Estimates from a network trained on simulations for real and hypothetical materials.

Compound	Method	Remark	Vt shift [V]
amorphous SiO2/HfO2 with an oxide layer of Ge, at 3.6×10¹⁴ cations/cm²	ML-r2SCAN meta-GGA	a learned potential made the glass; this method failed a lab check; the HfO2 is largely crystalline	-0.060
amorphous SiO₂/HfO₂ with a mixed-oxide dipole layer (75% Be, 25% Te)	ML-r2SCAN meta-GGA	a learned potential made the glass; this method failed a lab check; the HfO2 is largely crystalline	-0.112